Surrogate-model predictions

estimated r²SCAN+rVV10 run on monoclinic TaSb2 (001) on top of half-Heusler HoNiSb (110) (remark: this method failed a lab check: work of separation) finished: work of separation W_sep = 2.24 J/m^2
estimated r²SCAN+rVV10 run on α-Pa (101) on top of hexagonal InN (11-20) (remark: this method failed a lab check: work of separation) finished: work of separation W_sep = 3.89 J/m^2